Approximate values: calculated results with some random noise added.

What does approximate r²SCAN give for the triple acceptor level (2-/3-) above E_v of a B–vacancy defect pair (B_{C}–V_{Si}) in 4H-CSi (remark: B_C–v_Si(-2) can rearrange into a lower defect; B_C–v_Si can rearrange into a lower defect)? about 2.3 eV.
If approximate r2SCAN+rVV10 with HSE06 band edges is used for cubic Ca₂Ta₂O₇(110)/cubic CdS(110), the resulting E_v(Ca₂Ta₂O₇) - E_v(CdS) is about 0.14 eV.
In this work, the p-type Schottky barrier height for YS on 6H-SiC(0001) (remark: this method failed its lab check) at the approximate r2SCAN with HSE06 band edges level is 1.6 eV.
For the E_v(HfS₃) - E_v(Cu₂ZnSiTe₄) for monoclinic HfS₃(001)/tetragonal Cu₂ZnSiTe₄(001), the approximate r2SCAN+rVV10 with HSE06 band edges value is -1.28 eV.
For a Mg–N defect pair (Mg_{In}–N_{O}) in bixbyite In₂O₃ (remark: the host may rearrange around Mg_In–N_O(+4)), the metastable transition level (4+/3+) above E_v at the approximate r²SCAN level of theory is about -0.06 eV.
Question: For O on S's site next to interstitial H in 2H-MoS2 (P63/mmc), what is the complex binding energy (neutral pair from neutral constituents, energy cost of separating the pair) in approximate HSE? Answer: 1.27 eV.
Q: What is the approximate r2SCAN+rVV10 with HSE06 band edges E_c(SnS) - E_c(BiOBr) for a SnS/BiOBr heterobilayer? A: 1.78 eV.
For the LaₓBi₁₋ₓGaO₃ (x = 0.5)/PbTiO₃ interface, strained to SrTiO₃ (001), the E_v(La₀.₅Bi₀.₅GaO₃) - E_v(PbTiO₃) expected from approximate dielectric-dependent hybrid + SOC is about -0.52 eV.
For an O–Si defect pair (O_{N}–Si_{Al}) in AlN, we find the approximate HSE complex binding energy (O_{N}[+] + Si_{Al}[+] → (O_{N}-Si_{Al})[2+], energy cost of separating the pair) to be about -1.41 eV.
Turning to a C–vacancy defect pair (C_{Ga}–V_{N}) in GaN (remark: C_Ga–v_N can rearrange into a lower defect), the approximate HSE complex binding energy (neutral pair from neutral constituents, energy cost of separating the pair) amounts to about 2.11 eV.
Note that the approximate HSE change in band lineup (In₀.₅Al₀.₅As minus In₀.₅Ga₀.₅As) for the In₀.₅Al₀.₅As/In₀.₅Ga₀.₅As(001) heterostructure with an interfacial As atom replaced by N (1.44×10¹⁴ per cm²) is about 0.0 eV.
The E_c(MgCl₂) - E_c(HfSe₂) obtained with approximate r2SCAN+rVV10 with HSE06 band edges for a MgCl₂/HfSe₂ heterobilayer is 3.0 eV.
